1. NiAl(110) on ZrSi2(001) (C49 structure): ML-r2SCAN+rVV10 interfacial separation 1.83 Å
2. monoclinic Ac12CaSr7Se26 [Cm, No. 8]: ML-r2SCAN+rVV10 cohesive energy of the solid 5.26 eV atom⁻¹